Estimates from a network trained on simulations for known or invented materials (not first-principles results):

1. Sc8Be3In4Se21 [P-1]: ML-r²SCAN optical dielectric constant calculated with r2SCAN 8.1
2. Ni2Cu8Pt [C2/m], Cu and Ni on each other's sites, charge: 0: ML-r²SCAN energy cost of swapping two nearby atoms -0.10 eV
3. MnAlGaO4 [Imma]: ML-r2SCAN+U effective mass of holes 2.36 m0
4. RbLiCl2 [Cmcm], interstitial H: an ML model of the study of a defect (r2SCAN, against HSE06's band edges) (remark: further charges may be stable) defect formation energy at mid-gap under the most favorable growth conditions 2.23 eV
5. Al3GaTeSe3F4 [P1]: ML-G0W0 with spin-orbit coupling predicted energy band gap 4.03 eV
6. Li2TaPaO6 [R3], Pa and Ta on each other's sites, charge: 0: ML-r²SCAN energy cost of swapping two nearby atoms 0.28 eV
7. La2Sn2SiO9 [C2/m]: ML-evGW0 predicted energy band gap 5.63 eV
8. ZrSi/AlN(10-10): ML-r²SCAN energy per unit interface area 2.26 J m-2
9. CuAg25Bi7I19F28(001) surface [P-4]: ML-r²SCAN surface energy γ 0.17 J m-2
10. amorphous Ti0.46Lu0.4Zr0.14O1.8: ML-r2SCAN+rVV10 (remark: a learned potential made the glass) Young's modulus 124 GPa
11. KPb5LuO12 [P3m1]: ML-r2SCAN+rVV10 bulk modulus B 83 GPa
12. CsLa5Ni12Ge12 [P2/c]: ML-r2SCAN, quasi-harmonic to first order direction-averaged linear expansion coefficient αL(300 K) computed with the r2SCAN functional 14.0 ×10⁻⁶ K⁻¹
13. ScSn2/Si(001), with interfacial F: ML-r2SCAN with HSE06 band edges (remark: this method failed a lab check) n-type SBH 0.10 eV
14. B2AsP [R3m]: ML-r2SCAN+rVV10 (remark: without LO-TO splitting) highest phonon wavenumber at q = 0 (without LO–TO splitting) 796 cm⁻¹
15. amorphous Ti64Al36 oxide: ML-r2SCAN+rVV10 (remark: a learned potential made the glass) Young's modulus 138 GPa
16. Ca3Hf15Cu12Pt2Pb2 [F-43m]: ML-r²SCAN bulk modulus B 111 GPa